A fitted model's guesses for known or invented materials (not first-principles results)

AgSi₂As₃ (No. 9) by ML-r2SCAN+rVV10 -> bulk modulus 77 GPa
SiN₀.₄₉₃ glass (mass density 2.551 g cm⁻³) by ML-r2SCAN+rVV10 (remark: a learned potential made the glass) -> Young's modulus 159 GPa
rhombohedral Sb(0001) on trigonal AgScSe₂(0001), fit 3 by ML-r2SCAN+rVV10 with HSE06 band edges (remark: this method failed a lab check) -> electron barrier 1.29 eV
BaBiPO₅ (No. 29), (110)-oriented surface by ML-r2SCAN meta-GGA -> surface energy 0.53 J/m²
HfAsSeS glass (atomic ratio Hf:As:Se:S = 35:15:23:27) by ML-r2SCAN+rVV10 (remark: a learned potential made the glass) -> density 7.87 g/cm³
YMg₃N₃ (No. 166) by ML-r2SCAN meta-GGA (remark: without LO-TO splitting) -> highest zone-center phonon 632 cm⁻¹
K4UTa3O12 (Im-3m), (110) surface by ML-r2SCAN meta-GGA -> surface energy 1.13 J/m²
AlOs₂Si₂ (No. 139), (001)-oriented surface by ML-r2SCAN meta-GGA -> work function 3.94 eV
cubic MgAg(110)/orthorhombic GeF₂(011), fit 2 by ML-r2SCAN+rVV10 (remark: this method failed a lab check) -> work of separation 0.85 J/m²
tetragonal TiAl₃(112)/rhombohedral RbDyO₂(101̄4) by ML-r2SCAN+rVV10 (remark: this method failed a lab check) -> work of separation 0.97 J/m²
Y in Ag at 500 K by ML-r2SCAN meta-GGA -> free energy of segregation to grain boundaries -0.43 eV
Hf (P63/mmc), dilute Sn solute by ML-r2SCAN meta-GGA -> heat of solution from its element -0.83 eV
monolayer WSSe (Se side down) on Ag(100) by ML-r2SCAN+rVV10 -> unrelaxed work of separation 0.66 J/m²
La₉Al₂InCo₃S₂₁ (No. 146), temperature: 300 K by ML-r2SCAN+rVV10 -> isotopically pure lattice thermal conductivity 1.02 W/(m K)
SrCuPS₄ (No. 82) by ML-HSE06 hybrid DFT -> predicted band gap 3.20 eV
LuCuO₂ (No. 194), (101̄0)-oriented surface by ML-r2SCAN meta-GGA -> surface energy 0.91 J/m²